Machine-learning estimates, not calculations

1. monoclinic Ga2O3, F atom at an interstitial site beside a Si_O substitution: ML-predicted HSE06 (remark: shallow levels aren't counted) +1/-1 level, VBM-referenced 2.91 eV
2. monoclinic HfO2, Sc on Hf's site next to Te on O's site: ML-HSE06 (remark: shallow levels aren't counted) +5/+3 level relative to the VBM 1.12 eV
3. 4H-SiC, S on the C site paired with an extra, interstitial Ni atom: estimated HSE06 (remark: shallow levels aren't counted) energy of the +2/+1 transition above the valence band top 1.84 eV
4. wurtzite AlN, nearest-neighbor pair of a Li_i interstitial and an O_N substitution: estimated HSE06 (remark: shallow levels aren't counted) ε(+2/0) above the valence band maximum 4.1 eV